Q: What does ML-r2SCAN give for dilute-limit Co incorporation in fcc Ga?
A: The heat of solution with respect to the pure elemental solute is 0.17 eV.

Task: estimate the ML-r2SCAN+rVV10 with HSE06 band edges result for interstitial Bi in Mg2BiF (P21/c) (remark: further charges may be stable).
Answer: transition level ε(+1/0) measured from the VBM 0.68 eV

Q: What does ML-r2SCAN+rVV10 give for InTiNS2 (P-6m2)?
A: The enthalpy of formation is -1.02 eV per atom.

Q: What does ML-r2SCAN give for LaZnO2 (C2)?
A: The bulk elastic modulus is 91 GPa.

Task: estimate the ML-r2SCAN result for InBS2 (R-3m).
Answer: predicted band gap 1.65 eV

Q: What does ML-r2SCAN give for a neutral missing Ge atom (v_Ge) in NdFe8Ge2Pd2C (P3m1) (under germanium-rich conditions)?
A: The energy of formation is 2.13 eV.

Q: What does ML-r2SCAN give for the TiNi(110) surface (Pm-3m)?
A: The surface energy γ is 1.80 J/m^2.

Task: estimate the ML-r2SCAN+rVV10 result for tetragonal BaO2 (001) with a monoclinic TaTe2 (20-1) overlayer (remark: this method failed a lab check).
Answer: ideal work of separation 0.35 J/m^2

Task: estimate the ML-r2SCANh result for Mg6TiSe8 (Fm-3m) (remark: without LO-TO splitting).
Answer: highest-frequency Γ mode without LO–TO splitting 306 cm^-1

Task: estimate the ML-r2SCAN with hybrid band edges result for a-Sn0.8Mg0.2O1.8 on GaN (remark: a learned potential made the glass; this method failed a lab check).
Answer: CBO (Sn0.8Mg0.2O1.8 − GaN) -0.93 eV

Task: estimate the ML-r2SCAN with HSE06 band edges result for a Pt-for-Zn substitution (Pt_Zn) in ZnTiO3 (R3c) (remark: further charges may be stable).
Answer: transition level ε(0/-1) measured from the VBM 3.85 eV

Task: estimate the ML-r2SCAN result for Tb2MgS4 (Cmc2_1).
Answer: r2SCAN-BTE orientationally averaged lattice thermal conductivity at 300 K in the isotopically pure limit 2.57 W/(m·K)

Task: estimate the ML-r2SCAN+rVV10 result for I41/amd Sn(101) on Ibam Ba2ZnAs2(010) (remark: this method failed a lab check).
Answer: ideal work of separation 0.81 J/m^2

Q: What does ML-r2SCAN give for LiCaSb2PO8 (P-1) (T/K = 300)?
A: The isotopically pure κph is 1.60 W/(m·K).

Task: estimate the ML-r2SCAN+rVV10 result for a-SrO-HfO2 (50 mol% HfO2, balance SrO) (remark: a learned potential made the glass).
Answer: mass density (ρ) 6.74 g/cm^3

Task: estimate the ML-r2SCAN+rVV10 with HSE06 band edges result for an Au-for-Zn substitution (Au_Zn) in ordered Cd0.5Zn0.5Te (R3m) (remark: further charges may be stable).
Answer: transition level ε(0/-1) measured from the VBM 0.28 eV

Task: estimate the ML-r2SCAN result for Ca4ErO(BO3)3 (Cm) (remark: without LO-TO splitting).
Answer: highest-frequency Γ mode without LO–TO splitting 1344 cm^-1

Q: What does ML-r2SCAN give for Pd3Sr on an a-HfO2 substrate (remark: a learned potential made the glass; this method failed a lab check)?
A: The effective work function of the metal on the dielectric is 4.01 eV.

Task: estimate the ML-r2SCAN with HSE06's shift result for a-Se75Sb10Ge8La7 (remark: a learned potential made the glass; this method failed a lab check).
Answer: predicted E_Tauc 1.48 eV

Q: What does ML-r2SCAN with HSE06 band edges give for an Y-for-Li substitution (Y_Li) in LiBeP (P4/nmm) (at the chemical potential limit most favorable to the defect) (remark: further charges may be stable)?
A: The defect formation energy at mid-gap is 2.19 eV.

Q: What does ML-r2SCAN give for Ti4Au4N3 (P-6m2)?
A: The enthalpy of formation is -1.13 eV per atom.

Task: estimate the ML-r2SCAN result for the LaZnNi4(110) surface (F-43m).
Answer: WF 3.53 eV

Q: What does ML-r2SCAN give for Ca3Zn3Al8 (Immm)?
A: The predicted band gap is 0.00 eV.

Task: estimate the ML-r2SCAN+rVV10 with HSE06 band edges result for SnSe2 monolayer contacted by Cu (111) (remark: this method failed a lab check).
Answer: n-type barrier height 0.02 eV

Q: What does ML-r2SCAN+rVV10 give for the Ba2CaMgCu4P2N2(010) surface (Pm)?
A: The surface energy γ is 1.04 J/m^2.

Task: estimate the ML-r2SCAN result for BaPoO3 (P2_1/m).
Answer: shear modulus 25.0 GPa

Q: What does ML-r2SCAN give for AuSr on amorphous SiO2 (remark: a learned potential made the glass)?
A: The work of separation W_sep without relaxation is 1.84 J/m^2.

Task: estimate the ML-r2SCAN result for a-SiO2/a-HfO2 (oxide layer: 75% W + 25% Nb) (remark: a learned potential made the glass; this method failed a lab check; the HfO2 is largely crystalline).
Answer: Vth change -0.204 V

Task: estimate the ML-r2SCAN result for BaSrY6Ru2 (Amm2).
Answer: bulk elastic modulus 31.5 GPa

Q: What does ML-r2SCAN with HSE06's shift give for a-Al0.55Hf0.45OxNy (N/(N+O) = 0.16) (remark: a learned potential made the glass; this method failed a lab check)?
A: The predicted E_Tauc is 4.50 eV.

Task: estimate the ML-r2SCAN result for the BaSiTeO6(11-22) surface (P312) (from the bulk band edges).
Answer: VBM depth below vacuum 7.23 eV

Q: What does ML-r2SCAN give for the (112) surface of LuScP2 (P4/mmm)?
A: The WF is 4.21 eV.